# Output of a DFT surrogate for materials that may not exist (not first-principles results)

Q: What does ML-r2SCAN+U give for Ba3 Ge5 O14 Sn1 (C2, #5)?
A: The hole mass is 7.3 m_e.

Task: estimate the ML-r2SCAN+rVV10 result for Ge5 O6 (P21/c, #14).
Answer: hole mass 1.26 m_e